Approximate values from a learned model for known or invented materials.

We ran ML-PBEsol with spin–orbit coupling on Sn₆PTe₃S₂ [#12] and found that its phonon-limited resistivity at 300 K is 52 μΩ cm.
When amorphous Ta0.8Zr0.2O2.4 on GaN is calculated with ML-r2SCAN with hybrid band edges (remark: a learned potential made the glass; this method failed a lab check), the electron barrier is 1.29 eV.